These calculated values have been blurred a little, so none is exact

Formula	Space group	System	Theory	Remark	Result
zincblende BAs	-	interstitial zirconium diffusion, charge state 0	approximate r2SCAN	-	migration barrier (in all three dimensions) 2.08 eV
wurtzite GaN	-	(F<sub>i</sub>–Mn<sub>Ga</sub>) defect complex	approximate HSE06	Mn_Ga–F_i can rearrange into a lower defect; F_i can rearrange into a lower defect	binding energy (positive if they attract) (Mn_Ga(+1) + F_i(+1) → Mn_Ga–F_i(+2)) 0.69 eV
β-Ga2O3	C2/m	Hf on Ga's site next to Zn on Ga's site	approximate HSE06	-	binding energy (positive if they attract) (Fermi level at mid-gap) 0.67 eV
diamond cubic Si	-	(P<sub>Si</sub>–Au<sub>Si</sub>) defect complex	approximate HSE06	at or just beyond a band edge in HSE06	transition level above valence band (-1/-2) 1.51 eV
A-type La<sub>2</sub>O<sub>3</sub>	-	(Y<sub>La</sub>–Si<sub>La</sub>) defect complex	approximate HSE06	-	binding energy (positive if they attract) (Si_La(+1) + Y_La(0) → Si_La–Y_La(+1)) 0.15 eV
C-type Y<sub>2</sub>O<sub>3</sub>	-	(N<sub>O</sub>–Ge<sub>Y</sub>) defect complex	approximate HSE06	-	binding energy (positive if they attract) (Ge_Y(+1) + N_O(+2) → Ge_Y–N_O(+3)) 1.21 eV
baddeleyite (ZrO<sub>2</sub>)	-	(Cl<sub>O</sub>–Ca<sub>Zr</sub>) defect complex	approximate HSE06	-	binding energy (positive if they attract) (Ca_Zr(-2) + Cl_O(+1) → Ca_Zr–Cl_O(-1)) 1.08 eV
4H-SiC	-	(F<sub>i</sub>–B<sub>Si</sub>) defect complex	approximate HSE06	B_Si–F_i can rearrange into a lower defect	binding energy (positive if they attract) (between neutral defects) 3.44 eV